Rough figures, taken from calculations and perturbed at random

1. m-HfO2, W_{Hf}-Sr_{Hf} complex: approximate HSE06 (remark: the host may rearrange around Sr_Hf–W_Hf(+2)) (2+/0) defect level below the bottom of the conduction band 5 eV